Estimates from a network trained on simulations for real and hypothetical materials (not first-principles results).

| compound | space group | functional | Poisson ratio |
|---|---|---|---|
| VMnPd14 intermetallic | P4/mmm | ML-r2SCAN | 0.348 |
| TiVAs2 (titanium vanadium arsenide) | P-3m1 | ML-r2SCAN | 0.227 |
| V5Ti5Si6 (vanadium titanium silicide) | Amm2 | ML-r2SCAN | 0.225 |
| Y2Pt6Ga | C2/m | ML-r2SCAN | 0.354 |
| C6H6GaNO3P | P-1 | ML-r²SCAN+rVV10 | 0.295 |
| In4Se3S2 | C2/m | ML-r²SCAN+rVV10 | 0.282 |
| Cu1 Se3 Sn6 Te2 | C2/m | ML-r2SCAN | 0.309 |
| BiCo2InO6 | R3 | ML-r²SCAN+U | 0.304 |
| LaMgAu4In2 intermetallic | R-3m | ML-r2SCAN | 0.370 |
| PtZn7 intermetallic | Fm-3m | ML-r2SCAN | 0.353 |
| Au2 Ge1 Ir3 Os3 Pd6 | R3 | ML-r2SCAN | 0.356 |
| PtNi4In3 intermetallic | R-3m | ML-r2SCAN | 0.386 |
| Ba2Mg13Zn3Ag4 | R-3m | ML-r2SCAN | 0.264 |
| Sr2MnHfO6 | P21/c | ML-r²SCAN+U | 0.264 |
| Ca1 La7 Mn4 O24 Sc4 | P4/mmm | ML-r²SCAN+U | 0.282 |
| Li3Ga2O2 | P-1 | ML-r2SCAN | 0.221 |